We used a machine-learned model to estimate what the named method would give for every value below; these are not calculations or measurements. Some random noise has been added.

In the estimated r2SCAN description of YSi (CrB type) on SiGe(001) with an extra H atom between lattice sites at the interface (remark: an idealized interface), the dopant segregation energy is -1.65 eV.
We report the estimated r2SCAN minimum segregation energy (interface minus semiconductor interior, at the most favourable site) for a substitutional Sb atom sitting between the WB2 film and the Si(111) surface (remark: an idealized interface) as about -0.96 eV.
The estimated r2SCAN functional places the interface segregation energy (referenced to the dopant inside the semiconductor, negative if the best interface site attracts it) for N substituting for Si at the interface that SiGe(001) forms with Tl (hcp) (remark: an idealized interface) at -1.04 eV.
The estimated r2SCAN prediction for the interfacial segregation energy (energy at the preferred interface site, taking the semiconductor interior as zero) of Zn on a host lattice site at the interface between SrSi and Ge(001) (remark: an idealized interface) is about -0.8 eV.
Method: estimated r2SCAN; property: best-site segregation energy; structure: Bi substituting for Si at the interface between Sc (hcp) and Si(001) (remark: an idealized interface); value: -1.7 eV.
The estimated r2SCAN data give the dopant segregation energy (positive if the dopant prefers the semiconductor interior to every interface site) for P on the Ge sublattice located at the Ge(110)/Ni2Si boundary (remark: an idealized interface) as -1.5 eV.
Modelling one Sn atom in place of a host Si atom where NbGe2 (CrSi2 type) meets Si(110) (remark: an idealized interface) with estimated r2SCAN, one finds that the bulk-to-interface segregation energy is -0.5 eV.
